formula  method  remark  result
MgTiO<sub>3</sub>(01-12) (R-3) with a ScTaO<sub>4</sub>(110) (P2/c) overlayer  ML-r²SCAN+rVV10 with HSE06 band edges  -  valence band offset ΔE<sub>v</sub> (positive if lower in MgTiO<sub>3</sub>) 0.01 eV
CdS(0001)B (P6<sub>3</sub>mc) with a BaMgF<sub>4</sub>(010) (Cmc2<sub>1</sub>) overlayer, coincidence cell 3  ML-r²SCAN+rVV10 with HSE06 band edges  -  valence band offset ΔE<sub>v</sub> (positive if lower in CdS) -3.95 eV
Pm-3m KMgF3(100) on F-43m HoAuSn(110)  ML-r²SCAN+rVV10 with HSE06 band edges  4f levels left out  valence band offset ΔE<sub>v</sub> (positive if lower in HoAuSn) -6.88 eV
AlSb(110) (F-43m) with a LiZnP(110) (F-43m) overlayer  ML-r²SCAN+rVV10 with HSE06 band edges  -  valence band offset ΔE<sub>v</sub> (positive if lower in AlSb) -0.19 eV
CdTe(110) (F-43m) with a Ca<sub>3</sub>SnO(110) (Pm-3m) overlayer  ML-r²SCAN+rVV10 with HSE06 band edges  -  valence band offset ΔE<sub>v</sub> (positive if lower in CdTe) 1.67 eV
CrSi<sub>2</sub>(10-10) (P6<sub>2</sub>22) with an In<sub>4</sub>Te<sub>3</sub>(010) (Pnnm) overlayer  ML-r²SCAN+rVV10 with HSE06 band edges  -  valence band offset ΔE<sub>v</sub> (positive if lower in CrSi<sub>2</sub>) 0.22 eV
Cu<sub>3</sub>VS<sub>4</sub>(110) (P-43m) with a LuNbO<sub>4</sub>(22-1) (C2/c) overlayer  ML-r²SCAN+rVV10 with HSE06 band edges  -  valence band offset ΔE<sub>v</sub> (positive if lower in Cu<sub>3</sub>VS<sub>4</sub>) -2.90 eV
SnO<sub>2</sub>(100) (P4<sub>2</sub>/mnm) with a PbBi<sub>2</sub>S<sub>4</sub>(001) (Pnma) overlayer  ML-r²SCAN+rVV10 with HSE06 band edges  -  valence band offset ΔE<sub>v</sub> (positive if lower in SnO<sub>2</sub>) 2.26 eV
LuNbO<sub>4</sub>(010) (C2/c) with a Se(10-10) (P3<sub>1</sub>21) overlayer  ML-r²SCAN+rVV10 with HSE06 band edges  -  valence band offset ΔE<sub>v</sub> (positive if lower in LuNbO<sub>4</sub>) 2.92 eV
BaBr<sub>2</sub>(001) (Pnma) with a GaAs(110) (F-43m) overlayer  ML-r²SCAN+rVV10 with HSE06 band edges  -  valence band offset ΔE<sub>v</sub> (positive if lower in BaBr<sub>2</sub>) 2.20 eV
LiF(100) (Fm-3m) with a ZrS<sub>2</sub>(0001) (P-3m1) overlayer  ML-r²SCAN+rVV10 with HSE06 band edges  -  valence band offset ΔE<sub>v</sub> (positive if lower in LiF) 2.68 eV
CdTe(110) (F-43m) with a Bi<sub>2</sub>GeTe<sub>4</sub>(0001) (R-3m) overlayer  ML-r²SCAN+rVV10 with HSE06 band edges  -  valence band offset ΔE<sub>v</sub> (positive if lower in CdTe) 0.22 eV